About these data: all values are estimated by a machine-learned model of the named method and are neither calculated nor measured. Some random noise has been added.

Our ML-predicted HSE06 estimate of the E_bind for neutral defects (positive if bound) for a pair made of a vacancy on the Si sublattice and Si-site vanadium in zinc-blende SiGe (an ordered alloy) is 2.3 eV.
Modelling an extra tungsten atom between lattice sites added to the dopant-decorated vacancy Ga3V in diamond-cubic germanium (Fd3̄m) with ML-predicted HSE06, one finds that the interstitial binding energy (relative to the existing neutral cluster and a distant neutral interstitial, positive if bound) is 2.9 eV.
Next is a vacancy whose nearest neighbours include one Bi and three Ga in diamond-cubic Ge (Fd-3m) (remark: all defects neutral), where ML-predicted HSE06 puts the total binding energy at about 3.4 eV.
For the E_b (neutral pair from neutral constituents, positive = bound) of a pair made of a substitutional ruthenium impurity and copper in an interstitial position in α-Ge, ML-predicted HSE06 yields 1.44 eV.
Density functional theory with ML-predicted HSE06 puts the association energy for neutral defects (energy cost of separating the pair) for the vanadium interstitial complexed with Zn on a lattice site in α-Ge at 1.7 eV.
Estimated Eb for neutral pair from neutral constituents (positive = bound) for interstitial Mo next to interstitial Na in diamond cubic Si (Fd-3m) (ML-predicted HSE06): 1.1 eV.
With the ML-predicted HSE06 functional, the binding energy (positive if they attract) (between neutral defects) for the Ptᵢ–Nbᵢ center in α-germanium works out to about 1.3 eV.
Within the ML-predicted HSE06 approximation, the complex binding energy for neutral defects (energy cost of separating the pair) for a substitutional germanium atom neighboring a sodium interstitial in diamond cubic silicon takes the value about 0.48 eV.
Next is B on Ge's site next to Bi on Ge's site in diamond-cubic Ge (Fd-3m), where ML-predicted HSE06 puts the pairing energy (positive if bound) for neutral defects at 0.78 eV.
For the binding energy (positive if they attract) (between neutral defects) of the As_{Si}-Br_{Ge} complex in zinc-blende Si0.5Ge0.5 (F-43m, ordered arrangement of the alloy atoms), ML-predicted HSE06 yields 1.59 eV.
The ML-predicted HSE06 prediction for the binding energy (positive if they attract) (between neutral defects) of the N_Ge-Ta_Ge complex in zinc-blende SiGe (ordered alloy) is 1.2 eV.
For interstitial Mo next to interstitial Pt in diamond cubic Si (Fd-3m), we find the ML-predicted HSE06 pairing energy (energy released on pairing) for neutral pair from neutral constituents to be 1.3 eV.
For a Co–Zr defect pair (Co_{Si}–Zr_{i}) in zinc-blende SiGe (alloy in an ordered configuration), the ML-predicted HSE06 pair binding energy (neutral pair from neutral constituents, positive = bound) is 2.39 eV.
At the ML-predicted HSE06 level, the complex binding energy (isolated defects minus complex) for neutral defects for a substitutional Br atom adjacent to a substitutional H atom in silicon-I is 3.7 eV.
The binding energy (positive if they attract) (between neutral defects) obtained with ML-predicted HSE06 for Ga on Si's site next to interstitial S in diamond cubic Si (Fd-3m) is 0.5 eV.
The short answer is that the ML-predicted HSE06 pair binding energy (neutral defects, energy cost of separating the pair) for the Bi_Ge–Fe_Ge complex in Ge is 1.51 eV.
In ML-predicted HSE06, the pairing energy (isolated defects minus complex) for neutral defects associated with C on Ge's site next to interstitial Al in zinc-blende SiGe (F-43m, an ordered alloy) is 1.2 eV.
